Estimated by a model fitted to DFT

crystal & theory & remark & W_sep [J/m^2] \\
\hline
PdCu3(100) (Pm-3m) on a BaTiF6(10-10) (R-3m) substrate & ML-predicted r2SCAN+rVV10 & this method failed a lab check: work of separation & 0.36 \\